Surrogate-model predictions

crystal  functional  remark  W<sub>sep</sub> [J m⁻²]
La(111) bonded to Mg-ended aluminium diboride-type MgB<sub>2</sub>(0001)  estimated r2SCAN+rVV10  this method has passed no lab check, and failed one on pairs that react  1.8
SrPd<sub>2</sub>(111) covered by ScRh<sub>3</sub>(100)  estimated r2SCAN+rVV10  -  2.62
Ni<sub>3</sub>B(010) covered by hexagonal La(0001)  estimated r2SCAN+rVV10  -  3.97
AuSn(0001) covered by TiAl<sub>3</sub>(112)  estimated r2SCAN+rVV10  -  2.57
Ga<sub>2</sub>Te<sub>5</sub>(101) covered by CrSb(10-10)  estimated r2SCAN+rVV10  this method failed a lab check: work of separation  0.85
WC(10-11) covered by CoAl(111)  estimated r2SCAN+rVV10  -  4.83
AlB2-type YSi<sub>2</sub>(11-20) covered by NbSi<sub>2</sub>(0001)  estimated r2SCAN+rVV10  -  2.35
Y<sub>3</sub>Al<sub>5</sub>O<sub>12</sub>(100) covered by TiN(100)  estimated r2SCAN+rVV10  this method failed a lab check: work of separation  1.14
NdCd(100) covered by Pt<sub>2</sub>Si(100)  estimated r2SCAN+rVV10  -  3.64
CdTe(110) covered by BeSe(110)  estimated r2SCAN+rVV10  -  0.23
CuGaSe<sub>2</sub>(110) covered by V<sub>3</sub>B<sub>2</sub>(201)  estimated r2SCAN+rVV10  this method failed a lab check: work of separation  2.13
LiI(100) covered by Pt(100)  estimated r2SCAN+rVV10  this method failed a lab check: work of separation  1.11
Cmcm LaRh(001) on Imm2 Cu2GeTe3(121)  estimated r2SCAN+rVV10  -  2.25
YB<sub>4</sub>(001) covered by NbAs(001)  estimated r2SCAN+rVV10  -  3.96
Cmcm NbB(001) on Pm-3m NdHg(100)  estimated r2SCAN+rVV10  -  3.09
Nb<sub>4</sub>O<sub>5</sub>(101) covered by Ti<sub>4</sub>O<sub>5</sub>(100)  estimated r2SCAN+rVV10  -  3.01